Estimated by a model fitted to DFT

compound	space group	case	functional	result
wurtzite gallium(III) nitride	-	O atom occupying a N lattice site complexed with a P atom occupying a Ga lattice site	ML-estimated HSE06	association energy (Fermi level at the conduction band minimum, positive means attraction) 0.97 eV
zinc-blende ZnSe	F-43m	Ag atom occupying a Zn lattice site complexed with a H interstitial defect	ML-predicted HSE06	association energy (Fermi level at the valence band maximum, positive means attraction) 0.48 eV
wurtzite aluminum nitride	-	As atom occupying a N lattice site complexed with an Al vacancy defect	ML-estimated HSE06	association energy ((As(N)–Vac(Al)) (q = +2) from As(N) (q = +1) + Vac(Al) (q = +1), positive means attraction) 5.84 eV
alpha-quartz germanium oxide	-	germanium divacancy	surrogate HSE06	association energy ((Vac(Ge)–Vac(Ge)) (q = -2) from Vac(Ge) (q = -2) + Vac(Ge) (q = 0), positive means attraction) 2.3 eV